Estimates only: a machine-learned model predicted what each named method would give, and no value below is a calculation or measurement. Some random noise has been added.

This section concerns a defect pair of Pt on a lattice site and an interstitial H atom in α-Ge, whose pairing energy (positive means attraction) for neutral pair from neutral constituents in ML-hybrid DFT (HSE06) is 2.0 eV.
We consider the Sr$_\text{Si}$–Ru$_\text{Si}$ pair in diamond cubic Si, for which the ML-hybrid DFT (HSE06) association energy (positive if bound) for neutral pair from neutral constituents is about 1.60 eV.
According to ML-hybrid DFT (HSE06), the complex binding energy (neutral defects, positive = bound) for the iron–lithium complex (Feᵢ–Li_Ge) in α-germanium equals about 2.0 eV.
For the vacancy-Cu pair (V_Ge–Cu_i) in α-germanium, the binding energy (positive if they attract) (between neutral defects) expected from ML-hybrid DFT (HSE06) is about 2.77 eV.
The ML-hybrid DFT (HSE06) value of the association energy (energy cost of separating the pair) for neutral defects for the Sc-Pt pair (ScSi–PtSi) in zinc-blende Si$_{0.5}$Ge$_{0.5}$ (chemically ordered alloy) is about 0.8 eV.
As for an oxygen–nitrogen defect pair (O_Si–N_i) in zinc-blende SiGe (ordered alloy phase), the binding energy (neutral pair from neutral constituents, positive means attraction) with ML-hybrid DFT (HSE06) comes out at about 1.8 eV.
At the ML-hybrid DFT (HSE06) level, the binding energy (isolated defects minus complex) for neutral defects for a defect pair of an interstitial oxygen atom and an interstitial zirconium atom in diamond cubic elemental silicon (Fd$\bar{3}$m, cubic) is about 0.54 eV.
This section concerns nickel at an interstitial site trapped by the P4V cluster in diamond-cubic Ge (Fd-3m) (remark: all defects neutral), whose binding energy of the added interstitial in ML-hybrid DFT (HSE06) is about 3.49 eV.
